Task: estimate the ML-r2SCAN meta-GGA result for a TaZr/amorphous HfO₂ stack (remark: a learned potential made the glass; this method failed a lab check).
Answer: effective gate work function φ_m,eff 3.55 eV

Q: What does ML-r2SCAN meta-GGA give for a largely disordered PtY/amorphous HfO₂ stack, with 4.5 interfacial O atoms per nm² (remark: a learned potential made the glass; this method failed a lab check)?
A: The effective gate work function φ_m,eff is 3.66 eV.

Q: What does ML-r2SCAN meta-GGA give for an AgIr/amorphous HfO₂ stack (remark: a learned potential made the glass; this method failed a lab check)?
A: The effective gate work function φ_m,eff is 4.10 eV.

Task: estimate the ML-r2SCAN meta-GGA result for a TaIr/amorphous Al₂O₃ stack (remark: a learned potential made the glass; this method failed a lab check).
Answer: effective gate work function φ_m,eff 4.14 eV